These calculated values have been blurred a little, so none is exact

approximate HSE06 hybrid DFT gives the N_O–F_i pair in m-hafnium oxide (remark: N_O–F_i(+4) can rearrange into a lower defect; the host may rearrange around N_O–F_i(+4); N_O–F_i(+3) can rearrange into a lower defect; the host may rearrange around N_O–F_i(+3); N_O–F_i can rearrange into a lower defect) a (+4/+3) level relative to the valence band maximum of 0.72 eV. approximate HSE06 hybrid DFT predicts that the F_O–V_Al pair in α-alumina [R-3c] has a (−1/−2) level relative to the valence band maximum of 2.18 eV.